Machine-learning estimates, not calculations

At the ML-predicted r²SCAN+rVV10 level, Pt₂B(101̄0) with a TaB₂(101̄1) overlayer shows a work of separation of 3.11 J/m².
At the ML-predicted r²SCAN+rVV10 level, K₂Pt(111) with a V₅Si₃(101) overlayer (remark: this method failed a lab check: work of separation) shows a work of separation of 1.67 J/m².
According to ML-predicted r²SCAN+rVV10, CuAlSe₂(110) with a SrHg(100) overlayer (remark: this method failed a lab check: work of separation) has a work of separation of 1.45 J/m².
According to ML-predicted r²SCAN+rVV10, CsH(100) with a CsF(100) overlayer has a work of separation of 0.17 J/m².
At the ML-predicted r²SCAN+rVV10 level, OsSb₂(010) with a Zr(0001) overlayer (remark: this method failed a lab check: work of separation) shows a work of separation of 3.22 J/m².
According to ML-predicted r²SCAN+rVV10, P63/mmc Mg(0001) on I-42d ZnSnAs2(110) (remark: this method failed a lab check: work of separation) has a work of separation of 1.12 J/m².
According to ML-predicted r²SCAN+rVV10, NbSe₂(0001) with a CoSn(101̄0) overlayer has a work of separation of 1.3 J/m².
According to ML-predicted r²SCAN+rVV10, HfSe₃(001) with a Nb₃Pt(100) overlayer (remark: this method failed a lab check: work of separation) has a work of separation of 2.29 J/m².
At the ML-predicted r²SCAN+rVV10 level, SiC(111)B (F4̄3m) with a CaO₂H₂(0001) overlayer shows a work of separation of 1.13 J/m².
At the ML-predicted r²SCAN+rVV10 level, TaP(001) with a VTc(100) overlayer shows a work of separation of 4.93 J/m².
According to ML-predicted r²SCAN+rVV10, ScPO₄(100) with a Nb₃Au(110) overlayer (remark: this method failed a lab check: work of separation) has a work of separation of 1.42 J/m².
According to ML-predicted r²SCAN+rVV10, Cu(100) with a HfSiS(001) overlayer has a work of separation of 1.44 J/m².
According to ML-predicted r²SCAN+rVV10, RbSmSe₂(101̄4) with an InF₃(101̄4) overlayer has a work of separation of 1.08 J/m².
According to ML-predicted r²SCAN+rVV10, F-43m TmNiSb(100) on Fd-3m Si(100) has a work of separation of 2.35 J/m².
According to ML-predicted r²SCAN+rVV10, Al(001) on PbO(001) (litharge structure) (remark: this method failed a lab check: a work of adhesion's change between two substrates) has a work of separation of 0.4 J/m².
According to ML-predicted r²SCAN+rVV10, AlGaAs₂(112) [zincblende (110)] with a CaSe(100) overlayer has a work of separation of 0.55 J/m².